# Machine-learning estimates for materials that may not exist

When Fddd BaAu2P4(001) on I4/mmm Na2HgO2(001) is calculated with ML-r2SCAN+rVV10 with HSE06 band edges, the ΔEv (BaAu2P4 relative to Na2HgO2) is 0.9 eV.